Properties predicted by machine learning

amorphous Si65P29Al6 oxide; ML-r2SCAN+rVV10 (remark: a learned potential made the glass); E-modulus: 61 GPa
amorphous Si-doped La2O3 (4 cation % Si); ML-r2SCAN+rVV10 (remark: a learned potential made the glass); E-modulus: 76 GPa